# ML estimates

We ran ML-HSE06+SOC on InGaAs (12.5% In)/Al0.125Ga0.875As0.5625Sb0.4375 (substrate: AlAs(001)) (remark: this method failed a lab check) and found that its VBO (first layer − the second layer) is -0.5 eV.
When In0.3125Ga0.6875As0.375Sb0.625/indium arsenide (substrate: In0.375Al0.625As(001)) is calculated with ML-HSE06+SOC (remark: this method failed a lab check), the VBO (first layer − the second layer) is 0.5 eV.
When GaAs/In0.0625Al0.5625Ga0.375As0.75P0.25 on In0.96Ga0.04P(110) is calculated with ML-HSE06+SOC (remark: this method failed a lab check), the VBO (first layer − the second layer) is 0.4 eV.
When In0.0625Al0.25Ga0.6875N/InGaN (6.25% In) (substrate: Al0.5Ga0.5N(0001)) is calculated with ML-HSE06+SOC (remark: this method failed a lab check), the VBO (first layer − the second layer) is -0.2 eV.
When InAs/In0.3125Ga0.6875As0.25Sb0.75 on GaAs(110) is calculated with ML-HSE06+SOC (remark: this method failed a lab check), the VBO (first layer − the second layer) is -0.7 eV.
We ran ML-HSE06+SOC on GaAsSb (93.75% Sb)/In0.0625Ga0.9375As0.6875P0.3125 (substrate: GaSb(001)) (remark: this method failed a lab check) and found that its VBO (first layer − the second layer) is 0.3 eV.
We ran ML-HSE06+SOC on In0.4375Al0.4375Ga0.125As0.0625Sb0.9375/In0.4375Al0.5625As0.4375Sb0.5625 (substrate: GaSb(001)) (remark: this method failed a lab check) and found that its VBO (first layer − the second layer) is 0.4 eV.
When In0.75Al0.25As0.125P0.875/Al0.25Ga0.75As0.8125Sb0.1875 (substrate: GaAs(110)) is calculated with ML-HSE06+SOC (remark: this method failed a lab check), the VBO (first layer − the second layer) is -0.6 eV.